Q: What does ML-r2SCAN+rVV10 shifted to the HSE06 gap give for CsLiCu2Cl4 (I222)?
A: The birefringence at 589 nm is 0.030.